Machine-learning estimates, not calculations

cubic BN, Y-on-B substitution next to As on the N sublattice / surrogate HSE06 / energy released by the reaction As_N(+1) + Y_B(0) → As_N–Y_B(+1): 0.46 eV
silicon, Pd on the Si site paired with an extra, interstitial Cu atom / ML-HSE06 / binding energy for E_F pinned at the conduction band's bottom: 1.05 eV
HfO2 in Pca21, single O interstitial as a nearest neighbour of substitutional Se on the O site / ML-HSE06 / binding energy (positive if they attract) (Fermi level at the conduction band's bottom): 0.43 eV
rock-salt MgO, nearest-neighbour configuration of an interstitial C atom and the Li_i defect / ML-estimated HSE06 / charge-conserving binding energy for C_i(+1) + Li_i(+1) → C_i–Li_i(+2): -0.23 eV